Compound  Symmetry  Functional  Result
Sc3Y2Si4  Pnma  ML-r2SCAN  formation energy -0.87 eV per atom
AlY6O2(10-11) slab  P-31m  ML-r2SCAN  surface energy 1.07 J/m²